Q: What does ML-HSE06 give for an O monovacancy in K₂TmInO₄ (space group P-3m1, No. 164) (remark: further charges may be stable; 4f levels left out)?
A: The transition level ε(+1/0) measured from the VBM is 3.1 eV.

Task: estimate the ML-r2SCAN+rVV10 result for amorphous In₀.₄₄Sn₀.₂₃Hf₀.₂₁Ga₀.₁₂O₁.₇₂ (remark: a learned potential made the glass).
Answer: ΔEf -2.2 eV atom⁻¹

Q: What does ML-r2SCAN+U give for YCr(PO₄)₂ (space group Pnma, No. 62)?
A: The average electron effective mass is 8 m0.

Q: What does ML-r2SCAN give for Co₃Ni₂Ge₃As₈ (space group C2, No. 5)?
A: The ρ(300 K) is 47 micro-ohm cm.

Q: What does ML-r2SCAN+rVV10 give for amorphous Te77Si16S7 oxide (remark: a learned potential made the glass)?
A: The ΔEf is -1.4 eV atom⁻¹.

Q: What does ML-r2SCANh give for GdSc3(BO3)4 (space group R32) (remark: without LO-TO splitting)?
A: The highest-frequency Γ mode without LO–TO splitting is 1321 cm⁻¹.

Task: estimate the ML-HSE06+SOC result for the interface of Ga₀.₈₁₂₅In₀.₁₈₇₅Sb with In₀.₀₆₂₅Al₀.₉₃₇₅As₀.₅Sb₀.₅ on a (001) In₀.₈₇₅Al₀.₁₂₅As substrate (remark: this method failed a lab check).
Answer: valence band lineup (In₀.₁₈₇₅Ga₀.₈₁₂₅Sb measured from In₀.₀₆₂₅Al₀.₉₃₇₅As₀.₅Sb₀.₅) 0.8 eV

Q: What does ML-r2SCAN give for MgTcB₄ (space group Immm, No. 71)?
A: The Drude plasma frequency is 4.2 eV.